Machine-learning estimates, not calculations

According to ML-estimated r²SCAN+rVV10, Ta2C(01-11)/Rb2PtS2(011) (remark: this method failed a lab check: work of separation) has a work of interfacial separation of 0.91 J/m2. According to ML-estimated r²SCAN+rVV10, V2AlC(0001)/Pd3S(001) has a work of interfacial separation of 4.09 J/m2.